Estimates for ideal, clean interfaces

| compound | functional | remark | ideal work of separation [J m⁻²] |
|---|---|---|---|
| Au(111) grown on BaF2(111) | surrogate r2SCAN+rVV10 | this method failed a lab check: work of separation | 0.47 |
| MoP2(010) grown on TiB2(0001) | surrogate r2SCAN+rVV10 | - | 3.95 |
| BaF2(110) grown on Ag3PO4(110) | surrogate r2SCAN+rVV10 | - | 0.77 |
| AuSn(10-11) grown on CoSi(100) | surrogate r2SCAN+rVV10 | - | 2.05 |
| P-6m2 TaN(10-10) on P-1 Nb2Se9(010) | surrogate r2SCAN+rVV10 | this method failed a lab check: work of separation | 0.52 |
| Fe(100) grown on YPt3(111) | surrogate r2SCAN+rVV10 | - | 3.49 |
| CuAu(001) grown on PtAs2(110) | surrogate r2SCAN+rVV10 | this method failed a lab check: work of separation | 2.67 |
| R-3m As(0001) on Fm-3m ScAs(100) | surrogate r2SCAN+rVV10 | - | 0.55 |
| NbIr3(111) grown on fcc Co(100) | surrogate r2SCAN+rVV10 | - | 4.62 |
| YB2(11-20) grown on Cu3TaS4(110) | surrogate r2SCAN+rVV10 | this method failed a lab check: work of separation | 1.97 |
| FePt(100) grown on tetragonal YSi2(103) | surrogate r2SCAN+rVV10 | - | 3.5 |
| SrHCl(001) grown on ZnSnAs2(100) | surrogate r2SCAN+rVV10 | - | 0.47 |